compound & symmetry & case & theory & remark & result \\
\hline
YAg$_{3}$Pt$_{3}$Au$_{3}$ & Pmma, No. 51 & - & ML-DFT-r2SCAN & - & bulk resistivity at room temperature 8.8 μΩ cm \\
Sr$_{2}$YF$_{7}$ & P2$_{1}$/c, No. 14 & - & ML-DFT-r2SCAN & - & B$_{0}$ 78 GPa \\
Ni$_{3}$Pt$_{4}$ & R3, No. 146 & - & ML-DFT-r2SCAN & - & plasma energy 4.29 eV \\
Ni$_{2}$SrW$_{6}$ & C2/m, No. 12 & - & ML-DFT-r2SCAN & - & plasma energy 3.22 eV \\
Fe$_{2}$RhSe$_{3}$ & Cmcm, No. 63 & - & ML-DFT-r2SCAN & - & estimated bandgap 0.00 eV \\
C$_{2}$H$_{5}$N$_{5}$ & P2$_{1}$/c, No. 14 & - & ML-r2SCAN+rVV10 & - & electron effective mass m* 5.9 m₀ \\
U$_{2}$AlC & P6$_{3}$/mmc, No. 194 & - & ML-DFT-r2SCAN & - & E$_{form}$ -0.21 eV per atom \\
Re(0001)/1L PtTe$_{2}$ & - & - & ML-r2SCAN+rVV10 with HSE06 band edges & this method failed a lab check & Schottky barrier Φ$_{n}$ 0.92 eV \\
LiO(11-20) (P6$_{3}$/mmc)/Cu$_{2}$ZnGeTe$_{4}$(001) (I-4) & - & - & ML-r2SCAN+rVV10 & this method failed a lab check & interfacial work of separation 0.79 J m⁻² \\
Os(0001)/1L WS$_{2}$ & - & - & ML-r2SCAN+rVV10 with HSE06 band edges & this method failed a lab check & Schottky barrier Φ$_{n}$ 0.74 eV \\
LaAg$_{5}$ & P6/mmm, No. 191 & La_Ag–Ag_La double antisite, charge: 0 & ML-DFT-r2SCAN & - & energy cost of swapping two nearby atoms 1.91 eV \\
melt-quenched amorphous silicon lanthanum scandium titanium oxynitride (La/(Si+La+Sc+Ti) = 0.26, Sc/(Si+La+Sc+Ti) = 0.16, Ti/(Si+La+Sc+Ti) = 0.04, N/(N+O) = 0.14) & - & - & ML-DFT-r2SCAN & a learned potential made the glass & estimated energy gap including band tails 3.18 eV \\
Ta2O5 & Pmmn & Cl on O's site & ML-r2SCAN+rVV10 with HSE06 band edges & further charges may be stable & donor level (+1/0) above E$_{v}$ 3.82 eV \\
Mo(110) on a CaMoO$_{4}$(112) substrate & - & - & ML-r2SCAN+rVV10 & this method failed a lab check & interfacial work of separation 1.49 J m⁻² \\
Pt & - & isolated Si solute atom & ML-DFT-r2SCAN & - & heat of solution ΔH$_{sol}$ from the pure element -1.40 eV \\
MgAl$_{2}$SnN$_{4}$ & Pc, No. 7 & interstitial Sn & ML-DD-RSH-CAM & further charges may be stable & donor level (+1/0) above E$_{v}$ 3.61 eV \\
Hf$_{2}$Cu$_{2}$Zn & Immm, No. 71 & (001) face & ML-DFT-r2SCAN & - & work function 3.63 eV \\
Cu(111) (Fm-3m)/SrWO$_{4}$(101) (I4$_{1}$/a) interface & - & - & ML-r2SCAN+rVV10 with HSE06 band edges & this method failed a lab check & Schottky barrier Φ$_{n}$ 2.32 eV \\
Pm-3m TmIn3(111) on Fm-3m BaF2(111) & - & - & ML-r2SCAN+rVV10 & this method failed a lab check & interfacial work of separation 0.63 J m⁻² \\
Er$_{2}$AgAl$_{3}$ & R-3m, No. 166 & (0001) face & ML-DFT-r2SCAN & - & ΔE_H* (r2SCAN) -0.52 eV \\
Si$_{0.15625}$Ge$_{0.84375}$/Si$_{0.71875}$Ge$_{0.28125}$ heterostructure on a (110) Si$_{0.25}$Ge$_{0.75}$ substrate & - & - & ML-HSE06 + SOC & this method failed a lab check & electron barrier from Si$_{0.15625}$Ge$_{0.84375}$ into Si$_{0.71875}$Ge$_{0.28125}$ -0.30 eV \\
Ho(OH)$_{3}$ & P4$_{2}$/nmc, No. 137 & O_H–H_O double antisite, charge: 0 & ML-DFT-r2SCAN & - & energy cost of swapping two nearby atoms 3.56 eV \\
Zn$_{0.1875}$Cd$_{0.8125}$Se/AlAs heterostructure on a (001) GaAs substrate & - & - & ML-HSE06 + SOC & this method failed a lab check & electron barrier from Zn$_{0.1875}$Cd$_{0.8125}$Se into AlAs 0.83 eV \\
SrScCd$_{3}$Fe$_{3}$O$_{10}$ & Immm, No. 71 & (001) face, from the bulk band edges & ML-DFT-HSE06 & - & ionization potential 5.51 eV \\